Ba3Ta2VO9 [C2] by ML-r²SCAN+U => vibrational free energy (1000 K) -261 meV/atom
AlRu<sub>2</sub>Nb<sub>6</sub> [#12] by ML-DFT-r2SCAN => Debye temperature 381 K
TaCaSbO<sub>6</sub> [#163] by ML-DFT-r2SCAN => mean sound speed 3.33 km/s
V<sub>3</sub>Sb<sub>3</sub>As<sub>4</sub>Se<sub>6</sub> [#1] by ML-r²SCAN+rVV10 => states at Fermi level 0.159 per eV per atom